Machine-learning estimates for possibly hypothetical materials (not simulated directly)

We ran ML-HSE06 on sulfur-site fluorine in Cu2B2SeS3 in No. 5 (remark: further charges may be stable) and found that its acceptor ionization energy (0/-1) is 2.00 eV.
When an oxygen monovacancy in Hf2GeN3O in No. 62 is calculated with ML-r²SCAN with HSE06 band edges (remark: further charges may be stable), the acceptor ionization energy (0/-1) is 1.88 eV.
We ran ML-HSE06 on nitrogen-site tellurium in Mg4P6N12O in No. 217 (remark: further charges may be stable) and found that its acceptor ionization energy (0/-1) is 4.19 eV.
We ran ML-DD-RSH-CAM on antimony-site carbon in CdInSbTe in No. 160 (remark: further charges may be stable) and found that its acceptor ionization energy (0/-1) is 0.00 eV.
When magnesium-site aluminum in SrMg3TiN4 in No. 88 is calculated with ML-r²SCAN with HSE06 band edges (remark: further charges may be stable), the acceptor ionization energy (0/-1) is 3.42 eV.
We ran ML-r²SCAN+rVV10 with HSE06 band edges on Nb on W's site in WSeS in P-3m1 (remark: further charges may be stable) and found that its acceptor ionization energy (0/-1) is 0.08 eV.
When N on O's site in Ge(SeO3)2 in Pa-3 is calculated with ML-DD-RSH-CAM (remark: further charges may be stable), the acceptor ionization energy (0/-1) is 3.87 eV.
When a nickel antisite on the bismuth site in Cu2Ni3Ag5Bi3S11 in No. 12 is calculated with ML-HSE06 (remark: further charges may be stable), the acceptor ionization energy (0/-1) is 0.08 eV.
When magnesium-site scandium in strontium magnesium fluoride in No. 36 is calculated with ML-HSE06 (remark: further charges may be stable), the acceptor ionization energy (0/-1) is 8.67 eV.
We ran ML-r²SCAN with HSE06 band edges on sulfur-site fluorine in Cu2HgGeS4 in No. 31 (remark: further charges may be stable) and found that its acceptor ionization energy (0/-1) is 1.01 eV.
When Se on Si's site in BaSnSi3O9 in P-6c2 is calculated with ML-HSE06 (remark: further charges may be stable), the acceptor ionization energy (0/-1) is 4.36 eV.
When F on S's site in InS in P63/mmc is calculated with ML-r²SCAN+rVV10 with HSE06 band edges (remark: further charges may be stable), the acceptor ionization energy (0/-1) is 1.32 eV.